Machine-learning estimates, not calculations

{"compound": "diamond-cubic C", "system": "migration of the tungsten interstitial, q=+1", "method": "ML-r²SCAN", "migration barrier [eV]": 3.73}
{"compound": "4H-SiC", "system": "beryllium replacing carbon next to magnesium replacing silicon (BeC–MgSi)", "method": "estimated HSE", "remark": "shallow levels aren't counted", "donor level (+/0) below Ec [eV]": 2.72}
{"compound": "monoclinic HfO2", "system": "phosphorus replacing hafnium next to manganese at an interstitial site (P_Hf–Mn_i)", "method": "ML-estimated HSE", "remark": "shallow levels aren't counted", "transition level (5+/4+) above Ev [eV]": 1.07}
{"compound": "rutile GeO2", "system": "calcium replacing germanium next to zinc replacing germanium (CaGe–ZnGe)", "method": "ML-estimated HSE", "remark": "shallow levels aren't counted", "transition level (3-/4-) above Ev [eV]": 2.63}
{"compound": "theta-Al2O3", "system": "phosphorus replacing aluminum next to manganese at an interstitial site (P_Al–Mn_i)", "method": "estimated HSE", "pairing energy (P_Al²⁺ + Mn_i⁺ ⇌ (P_Al–Mn_i)³⁺, > 0 is attractive) [eV]": -0.71}
{"compound": "anatase TiO2", "system": "hafnium replacing titanium next to phosphorus replacing oxygen (HfTi–PO)", "method": "estimated HSE", "pairing energy (Fermi level at the host's own trapped hole's level, > 0 is attractive) [eV]": 0}
{"compound": "2H-MoS2", "space_group": "P6_3/mmc, #194", "system": "silver replacing molybdenum next to titanium replacing molybdenum (AgMo–TiMo)", "method": "ML-estimated HSE", "pairing energy (EF = Ev + Eg/2, > 0 is attractive) [eV]": 0.21}
{"compound": "rhombohedral LaAlO3", "system": "manganese replacing aluminum next to molybdenum replacing aluminum (MnAl–MoAl)", "method": "ML-predicted HSE", "remark": "shallow levels aren't counted", "transition level (5+/4+) above Ev [eV]": 0.27}
{"compound": "bixbyite In2O3", "space_group": "Ia-3, #206", "system": "beryllium at an interstitial site next to cobalt at an interstitial site (Be_i–Co_i)", "method": "estimated HSE", "pairing energy (Be_i²⁺ + Co_i⁺ ⇌ (Be_i–Co_i)³⁺, > 0 is attractive) [eV]": -0.59}
{"compound": "InGaZnO4", "space_group": "P2/m, #10", "system": "cadmium replacing gallium next to antisite gallium on the zinc sublattice (CdGa–GaZn), ordered alloy", "method": "ML-predicted HSE", "pairing energy (neutral defects, > 0 is attractive) [eV]": 2.81}
{"compound": "wurtzite AlN", "space_group": "P63mc", "system": "Br on N's site next to Se on N's site", "method": "estimated HSE", "pairing energy (EF = Ev + Eg/2, > 0 is attractive) [eV]": -0.83}
{"compound": "cubic Sc2O3", "space_group": "Ia-3", "system": "Fe on Sc's site next to Li on Sc's site", "method": "surrogate HSE", "remark": "shallow levels aren't counted", "triple acceptor level (2-/3-) above Ev [eV]": 3.83}
{"compound": "HfZrO4", "space_group": "Pc, #7", "system": "beryllium replacing hafnium next to hydrogen at an interstitial site (Be_Hf–H_i), ordered alloy", "method": "surrogate HSE", "remark": "shallow levels aren't counted", "double donor level (2+/+) below Ec [eV]": 4.96}
{"compound": "bixbyite Y2O3", "system": "migration of the cobalt interstitial, q=+2", "method": "surrogate r²SCAN", "migration barrier [eV]": 1.09}
{"compound": "ordered zinc blende SiGe", "system": "migration of the vanadium interstitial, q=0", "method": "ML-HSE", "migration barrier [eV]": 1.46}
{"compound": "monoclinic ZrO2", "space_group": "P21/c", "system": "C on O's site next to W on Zr's site", "method": "ML-HSE", "pairing energy (C_O²⁻ + W_Zr⁺ ⇌ (C_O–W_Zr)⁻, > 0 is attractive) [eV]": 1.72}
{"compound": "MgO", "system": "migration of the antimony interstitial, q=+1", "method": "surrogate r²SCAN", "migration barrier [eV]": 0.98}
{"compound": "diamond-cubic Ge", "space_group": "Fd-3m", "system": "In on Ge's site next to interstitial Co", "method": "ML-HSE", "pairing energy (In_Ge⁻ + Co_i⁺ ⇌ (In_Ge–Co_i)⁰, > 0 is attractive) [eV]": 0.38}
{"compound": "GaN", "system": "boron replacing gallium next to copper at an interstitial site (B_Ga–Cu_i)", "method": "ML-estimated HSE", "pairing energy (B_Ga⁰ + Cu_i⁻ ⇌ (B_Ga–Cu_i)⁻, > 0 is attractive) [eV]": 1.18}
{"compound": "α-quartz SiO2", "space_group": "P3_221, #154", "system": "calcium replacing silicon next to potassium at an interstitial site (Ca_Si–K_i)", "method": "ML-HSE", "pairing energy (Ca_Si²⁻ + K_i⁺ ⇌ (Ca_Si–K_i)⁻, > 0 is attractive) [eV]": 2.68}
{"compound": "Si2N2O", "space_group": "Cmc2_1, #36", "system": "chlorine replacing nitrogen next to fluorine replacing oxygen (ClN–FO)", "method": "ML-HSE", "remark": "shallow levels aren't counted", "transition level (+/-) below Ec [eV]": 2.26}
{"compound": "tetragonal SrTiO3", "system": "migration of the copper interstitial, q=+3", "method": "ML-r²SCAN", "migration barrier [eV]": 1.76}
{"compound": "2H-WS2", "system": "lithium replacing tungsten next to sodium replacing tungsten (LiW–NaW)", "method": "ML-HSE", "remark": "shallow levels aren't counted", "double acceptor level (-/2-) above Ev [eV]": 0.63}
{"compound": "beta-Ga2O3", "space_group": "C2/m, #12", "system": "chromium at an interstitial site next to nitrogen at an interstitial site (Cr_i–N_i)", "method": "surrogate HSE", "remark": "shallow levels aren't counted", "triple donor level (3+/2+) below Ec [eV]": 2.94}
{"compound": "Si", "space_group": "Fd-3m", "system": "Pt migration by the interstitial mechanism, diamond-cubic, charge +1", "method": "surrogate r²SCAN", "migration barrier [eV]": 0.33}
{"compound": "hexagonal La2O3", "system": "migration of the tantalum interstitial, q=+4", "method": "ML-predicted r²SCAN", "migration barrier [eV]": 1.87}
{"compound": "ZrSiO4", "space_group": "I41/amd", "system": "S on O's site next to a vacancy of O", "method": "ML-HSE", "pairing energy (S_O²⁺ + v_O²⁺ ⇌ (S_O–v_O)⁴⁺, > 0 is attractive) [eV]": -0.43}